## CaCuSTe$_{2}$Y in Cmcm, temperature: 300
ML-r2SCAN meta-GGA results
direction-averaged phonon thermal conductivity of the isotopically pure crystal at 300 K from the Boltzmann transport equation with r2SCAN: 1.7 W m-1 K-1

## ordered Zr$_{0.875}$Ti$_{0.125}$O$_{2}$ in P$\bar{1}$, at 300 kelvin
ML-r2SCAN meta-GGA results
κ$_{L}$ (isotopically pure): 5 W m-1 K-1

## Y5Fe2Co3Tc2W3O30 in P-1, at 300 K
ML-r2SCAN meta-GGA results
κ$_{L}$ (isotopically pure): 3 W m-1 K-1

## Na2CdSiSe3S in Cm
ML-r2SCAN meta-GGA results
direction-averaged phonon thermal conductivity of the isotopically pure crystal at 300 K from the Boltzmann transport equation with r2SCAN: 0.8 W m-1 K-1

## O$_{16}$Sr$_{2}$Zr$_{7}$ in R$\bar{3}$
ML-r2SCAN meta-GGA results
direction-averaged phonon thermal conductivity of the isotopically pure crystal at 300 K from the Boltzmann transport equation with r2SCAN: 6 W m-1 K-1

## Ag$_{2}$S$_{2}$Se$_{2}$SnSr in C2, at 300 kelvin
ML-r2SCAN+rVV10 results
κ$_{L}$ (isotopically pure): 0.5 W m-1 K-1

## CaCu$_{2}$S$_{4}$Si in R32, temperature: 300
ML-r2SCAN+D4 results
direction-averaged phonon thermal conductivity of the isotopically pure crystal at 300 K from the Boltzmann transport equation with r2SCAN: 1.1 W m-1 K-1

## NaEuGd3Au9O20 in P21, at 300 K
ML-r2SCAN meta-GGA results
κ$_{L}$ (isotopically pure): 4 W m-1 K-1

## Ga$_{2}$O$_{3}$Rh$_{2}$S$_{3}$ in P2, at 300 kelvin
ML-r2SCAN meta-GGA results
κ$_{L}$ (isotopically pure): 17 W m-1 K-1

## Ca$_{2}$SSe$_{13}$Sn$_{6}$ in P2$_{1}$, temperature: 300
ML-r2SCAN meta-GGA results
direction-averaged phonon thermal conductivity of the isotopically pure crystal at 300 K from the Boltzmann transport equation with r2SCAN: 0.6 W m-1 K-1

## bismuth indate (BiInO$_{3}$) in C2/c
ML-r2SCAN+rVV10 results
direction-averaged phonon thermal conductivity of the isotopically pure crystal at 300 K from the Boltzmann transport equation with r2SCAN: 2.5 W m-1 K-1

## LaF3 in Pnma
ML-r2SCAN meta-GGA results
direction-averaged phonon thermal conductivity of the isotopically pure crystal at 300 K from the Boltzmann transport equation with r2SCAN: 2.9 W m-1 K-1

## Ba7NpCd7P7F11 in C2/m
ML-r2SCAN meta-GGA results
direction-averaged phonon thermal conductivity of the isotopically pure crystal at 300 K from the Boltzmann transport equation with r2SCAN: 2.2 W m-1 K-1

## Cs$_{2}$PbSe$_{2}$ in P2$_{1}$/c, temperature: 300
ML-r2SCAN+rVV10 results
direction-averaged phonon thermal conductivity of the isotopically pure crystal at 300 K from the Boltzmann transport equation with r2SCAN: 0.32 W m-1 K-1

## Hf$_{2}$O$_{12}$TiV$_{3}$ in Cmc2$_{1}$, at 300 kelvin
ML-r2SCAN+U results
κ$_{L}$ (isotopically pure): 4 W m-1 K-1

## F$_{42}$PbPd$_{7}$Zn$_{6}$ in R$\bar{3}$, at 300 kelvin
ML-r2SCAN meta-GGA results
κ$_{L}$ (isotopically pure): 1.9 W m-1 K-1